crystal; space group; functional; optical permittivity ε_opt
K3Na4Lu7SnO16; R3m, rhombohedral; ML-HSE; 3.15
Zn2Zr3O8; C2, monoclinic; ML-r2SCANh; 4.06
KCuCrF6; P21/c, monoclinic; ML-r2SCAN+U and HSE06; 2.27
Li2Ta2OTeF8; P4/n, tetragonal; ML-r2SCANh; 2.76